Surrogate-model predictions

TiO2(101) [I41/amd] with a NaN3(01-12) overlayer / ML-estimated r2SCAN+rVV10 / W_sep: 0.6 J/m2
BaAgP(10-10) with a Nb(110) overlayer / ML-estimated r2SCAN+rVV10 (remark: this method failed a lab check: work of separation) / W_sep: 2 J/m2